These calculated values have been blurred a little, so none is exact

Formula  Space group  Case  Functional  Remark  Result
polar orthorhombic HfO2  -  K interstitial, q = +1  approximate r2SCAN  -  migration enthalpy (along [1 0 0]) 1.15 eV
zinc-blende GaAs  F-43m  Zn on Ga's site next to interstitial Li  approximate HSE06  -  binding energy when E_F lies at the valence band's top 0.73 eV
4H-SiC  P63mc  Cl on the C sublattice as a nearest neighbour of Ga at a site normally held by Si  approximate HSE06  -  location of ε(-1/-2) above the valence band edge 2.85 eV
2H-WS2  -  one Ta atom in place of a host W atom immediately neighbouring Cl at a site normally held by S  approximate HSE06  -  binding energy for Cl_S(+1) + Ta_W(-1) → Cl_S–Ta_W(0) 0.51 eV
monoclinic ZrO2  -  N_O-Y_Zr pair  approximate HSE06  N_O–Y_Zr(+6) has rearranged away from the named sites; the host may rearrange around N_O–Y_Zr(+6); N_O–Y_Zr(+6) may not be converged  position of the +6/+4 level above the VBM 0.43 eV
Hf0.5Zr0.5O2 in hafnia's polar orthorhombic form, with Hf and Zr in alternate (001) planes  -  C substituting for O and one Sr atom in place of a host Hf atom side by side  approximate HSE06  the host may rearrange around C_O–Sr_Hf(+2); the host may rearrange around C_O(+4)  energy released by the reaction C_O(+4) + Sr_Hf(-2) → C_O–Sr_Hf(+2) 1.71 eV
HfSiO4  I41/amd  +4 state of diffusing Zr interstitials, zircon-type  approximate r2SCAN  -  activation energy for migration (along [0 0 1]) 1.08 eV
wurtzite AlN  P63mc  C at a site normally held by N and Hf on the Al sublattice on neighbouring sites  approximate HSE06  -  +3/+1 ionization level above the VBM -0.45 eV
zinc-blende AlAs  -  Sb on interstitial sites [-1]  approximate r2SCAN  In r2SCAN a form with the displaced host atom further from the guest, or the host further rearranged, lies up to 0.6 eV below the lowest compact form  energy barrier for diffusion (excluding formation) (in all three dimensions) 1.03 eV
wurtzite GaN  P63mc  C-on-N substitution and In at a site normally held by Ga on neighbouring sites  approximate HSE06  -  (+3/0) level measured from the valence band maximum -0.17 eV
ZrN  -  Ag(Zr) diffusing via V(Zr), rock-salt  approximate r2SCAN  -  diffusion barrier (in all three dimensions) 3.38 eV
zinc-blende ZnSe  F-43m  complex of the In-on-Zn substitution and a single H interstitial at nearest-neighbour separation  approximate HSE06  -  pair binding energy for a Fermi level at the valence band's top -0.56 eV
Al  -  Pt_Al + V_Al complex, fcc  approximate r2SCAN  -  migration barrier (in all three dimensions) 1.17 eV
β-Ga2O3  -  1NN complex of the H_i defect with substitutional Zr on the Ga site  approximate HSE06  -  charge-neutral pair binding energy 0.44 eV
InGaZnO4  P2/m  N_O-Zn_Ga pair, an ordered alloy  approximate HSE06  -  -1/-2 thermodynamic level (from VBM) 2.18 eV
h-BN  P63/mmc  complex of Al at a site normally held by B and substitutional Si on the B site at nearest-neighbour separation  approximate HSE06  -  (+1/0) level measured from the valence band maximum 3.25 eV